Estimated by a model fitted to DFT

At the surrogate r2SCAN+rVV10 level, ScSb(100) on CoF₂(101) (remark: this method failed a lab check: work of separation) shows a work of separation of 0.89 J/m².

According to surrogate r2SCAN+rVV10, NbSe₂(0001) on Be(0001) has a work of separation of 0.66 J/m².

At the surrogate r2SCAN+rVV10 level, Hf(10-10) on La₂O₂S(0001) (remark: this method failed a lab check: work of separation) shows a work of separation of 1.89 J/m².

At the surrogate r2SCAN+rVV10 level, Ta₂N(0001) on PdSb₂(100) shows a work of separation of 3.06 J/m².

At the surrogate r2SCAN+rVV10 level, hexagonal YSi₂(10-10) on LaCd(111) shows a work of separation of 1.9 J/m².

At the surrogate r2SCAN+rVV10 level, R-3m HgIn(01-12) on I4/mcm TiSb2(112) shows a work of separation of 1.17 J/m².

At the surrogate r2SCAN+rVV10 level, Fm-3m Pt(110) on P6/mmm ThNi2(0001) shows a work of separation of 4.96 J/m².

According to surrogate r2SCAN+rVV10, P63/mmc AuSn(10-11) on Fm-3m SrTe(100) (remark: this method failed a lab check: work of separation) has a work of separation of 0.8 J/m².

According to surrogate r2SCAN+rVV10, P-3m1 Sc2C(0001) on P42/mnm V8N(100) has a work of separation of 3.22 J/m².

According to surrogate r2SCAN+rVV10, LuPd(100) on Ge(111) (remark: this method failed a lab check: work of separation) has a work of separation of 2.91 J/m².

According to surrogate r2SCAN+rVV10, Mg(0001) on YPd₃(110) has a work of separation of 2.95 J/m².

At the surrogate r2SCAN+rVV10 level, Nb₄O₅(100) on YZn(100) shows a work of separation of 3.35 J/m².